Compound	Space group	Theory	Ideal PCE at 0.5 μm absorber thickness (direct transitions only) [%]
Sr2AgF7	P21	ML-r²SCAN shifted to the HSE06 gap	7.6
CsTl2InCl4	P2/m	ML-r²SCAN+rVV10 shifted to the HSE06 gap	5.3
triclinic C₁₆H₉MnO₆	P1̄	ML-r²SCAN+rVV10 shifted to the HSE06 gap	0.6
paracelsian-type SrGa₂Si₂O₈	-	ML-r²SCAN shifted to the HSE06 gap	0.0
rhombohedral As3 Cs3 F15 Mn9 O8	R3m	ML-r²SCAN+U shifted to the HSE06 gap	0.1
triclinic Ba1 Li1 Nb3 O9	P1̄	ML-r²SCAN shifted to the HSE06 gap+SOC	0.0
triclinic Bi1 O6 Ta1 Ti1	P1	ML-r²SCAN shifted to the HSE06 gap	0.0
trigonal Cl6 In1 Rb1 U1	P3̄1c	ML-r²SCAN+U+rVV10 shifted to the HSE06 gap	2.7
rhombohedral Ba3 La1 O12 Ta3	R3m	ML-r²SCAN shifted to the HSE06 gap	0.0
orthorhombic Ag1 Ba1 S1 Sc1 Te2	Cmcm	ML-r²SCAN shifted to the HSE06 gap	19.1
orthorhombic Ag3 As4 S12 Y3	Pccn	ML-r²SCAN shifted to the HSE06 gap	14.5
monoclinic Br8 Cs3 K3 Mn1	P2₁	ML-r²SCAN+U+rVV10 shifted to the HSE06 gap	0.0
Rb2InI3	P2/c	ML-r²SCAN+rVV10 shifted to the HSE06 gap	0.6
C4H10BrNO3	P21	ML-r²SCAN+rVV10 shifted to the HSE06 gap	0.0
Sc7H24N7OF22	Aem2	ML-r²SCAN+rVV10 shifted to the HSE06 gap	0.0
monoclinic Ca1 O5 S2	C2/c	ML-r²SCAN+rVV10 shifted to the HSE06 gap	0.0
monoclinic C₃H₇ClN₆	C2/m	ML-r²SCAN+rVV10 shifted to the HSE06 gap	0.0
rhombohedral C₄H₅Cl₃O₅	R3m	ML-r²SCAN+rVV10 shifted to the HSE06 gap	0.1
H10B2N2	Pc	ML-r²SCAN+rVV10 shifted to the HSE06 gap	0.0
monoclinic F6 H1 Mo1 Zn1	C2/m	ML-r²SCAN+U shifted to the HSE06 gap	0.2
monoclinic F1 O2 Sb1	Cc	ML-r²SCAN shifted to the HSE06 gap	1.2
orthorhombic Ge1 Se2 Sr1	Pmc2₁	ML-r²SCAN shifted to the HSE06 gap	31.1
Al2OF3	C2/m	ML-r²SCAN+rVV10 shifted to the HSE06 gap	0.1
RbLiO2	Pnma	ML-r²SCAN shifted to the HSE06 gap	0.0